Within ML-r2SCAN, Ta3GeC (Cmcm, No. 63) is found to have a bulk modulus B of 243 GPa. Within ML-HSE06, Ho_Te in Cu2HgSiTe4 (Pmn21, No. 31) (remark: further charges may be stable; 4f levels left out) is found to have a trap level Et − Ev (0/1+) of 0.51 eV. Within ML-r2SCAN, neutral V_Mn in Ta4Ti2Mn2GaRh9 (Cm, No. 8) (at the Mn-rich extreme) is found to have a formation energy of 1.36 eV. Within ML-r²SCAN+rVV10, LuVBi2 (R-3m, No. 166) is found to have a Drude plasma frequency of 1.86 eV. Ge_As in As2S3 (P21/c, No. 14) was studied in ML-HSE06 (remark: further charges may be stable), where its trap level Et − Ev (1−/0) equals 1.11 eV. Within ML-r2SCAN, IrCu2Zn4 (Cmmm, No. 65) is found to have a shear modulus of 55 GPa. the Ta(110)–Nb2O5(111) interface was studied in ML-r²SCAN+rVV10 with HSE06 band edges, where its ΦBn equals 0.27 eV. Within ML-r²SCAN+rVV10, the (012) surface of Ag5Sc12O8N8 (Pmm2) is found to have a work function of 4.15 eV. Within ML-r2SCAN, Mg2SiO4 (Pnma, No. 62) (remark: without LO-TO splitting) is found to have a maximum zone-center phonon frequency (no LO-TO splitting) of 987 1/cm. Within ML-r²SCAN+rVV10, amorphous Mo77Te23 oxide (remark: a learned potential made the glass) is found to have a ρ of 4.99 g/cm^3. O_i in Li3VO4 (I-42m, No. 121) was studied in ML-HSE06 (remark: further charges may be stable), where its trap level Et − Ev (1−/0) equals 3.80 eV. the a-SiO2–ZrTl interface was studied in ML-r2SCAN (remark: a learned potential made the glass; this method failed a lab check), where its EWF equals 3.98 eV. Within ML-HSE06 with spin-orbit coupling where it matters, over all directions, In2Te2Se (Cmc21, No. 36) (carriers: electrons) is found to have a me* of 0.190 m0. Within an ML model of a learned potential, (SrO)0.556(Y2O3)0.252(La2O3)0.073(SiO2)0.119 glass is found to have a ρ of 4.63 g/cm^3. Within ML-HSE06 with spin–orbit coupling, the Ge/Si0.78125Ge0.21875 heterojunction on a (001) Ge substrate (remark: this method failed a lab check) is found to have a conduction band offset of the second layer with respect to the first layer of -0.61 eV. Within ML-r²SCAN+rVV10, RaPo2O2(BO3)2 (R-3m, No. 166) (remark: without LO-TO splitting) is found to have a maximum zone-center phonon frequency (no LO-TO splitting) of 1253 1/cm. Within an ML model of a dielectric-dependent hybrid with spin–orbit coupling, the β-AlGaO3/β-Al1.5Ga0.5O3 heterojunction on a (010) β-Ga2O3 substrate (remark: this method failed a lab check) is found to have a conduction band offset of the second layer with respect to the first layer of 0.38 eV. CoIrO3 (R3c, No. 161) was studied in ML-r²SCAN+U, where its estimated E_gap equals 0.04 eV. Within ML-r2SCAN, neutral V_F in AgIn2F7 (R-3m, No. 166) (at the F-rich extreme) is found to have a formation energy of 4.11 eV. the Y(0001)–KBr(001) interface was studied in ML-r²SCAN+rVV10 (remark: this method failed a lab check), where its reversible work per unit area to separate the interface into two free surfaces equals 0.41 J/m2. Within ML-DD-RSH-CAM, Mg_Bi in Bi(BrO3)3 (P63, No. 173) (remark: further charges may be stable) is found to have a trap level Et − Ev (1−/0) of 2.04 eV. Within ML-r2SCAN, K3InCu2S4 (Pnma, No. 62) is found to have a high-frequency dielectric constant ε∞ of 4.14. Within ML-HSE06, Rb6SrF8 (Fm-3m) is found to have an estimated E_gap of 7.51 eV. Within ML-r²SCAN+rVV10, C11H13Ru2O5PZn (P21) is found to have a hole mass of 15.4 m0.